Machine-learning estimates, not calculations

Formula & Method & Remark & Work per unit area to separate the interface into two free surfaces [J/m^2] \\
\hline
Pnma SrNbO$_{3}$ (010) grown on Fm$\bar{3}$m KI (100) & estimated r²SCAN+rVV10 & this method failed a lab check: work of separation & 0.46 \\